Tl deposited on InAlP2(110) was studied in ML-r2SCAN, where its interface energy equals 0.7 J/m².
Within ML-r2SCAN, Ta deposited on InP(110) is found to have an interface energy of -0.4 J/m².
Hf5Si3 deposited on Si(110), with segregated Mo was studied in ML-r2SCAN, where its interface energy equals 0.7 J/m².
Within ML-r2SCAN, RuZn3 deposited on SiGe(100) is found to have an interface energy of 0.8 J/m².
Within ML-r2SCAN, ScAu deposited on N-terminated diamond(111) is found to have an interface energy of 3.6 J/m².
TaNi2 deposited on InAs(100) was studied in ML-r2SCAN, where its interface energy equals 1.0 J/m².
Ti3Pt5 deposited on GaN(000-1) was studied in ML-r2SCAN, where its interface energy equals 1.5 J/m².
Within ML-r2SCAN, NbGe2 on CdZnTe2(110) is found to have an interface energy of 1.2 J/m².
Sc5Sn3 on O-terminated diamond(001) was studied in ML-r2SCAN, where its interface energy equals -5.6 J/m².
Within ML-r2SCAN, ZrOs deposited on c-BN(001) is found to have an interface energy of 3.3 J/m².
Within ML-r2SCAN, Eu deposited on 6H-SiC(000-1) is found to have an interface energy of 1.0 J/m².
Ru2B3 deposited on Ga2AsP(001) was studied in ML-r2SCAN, where its interface energy equals 1.3 J/m².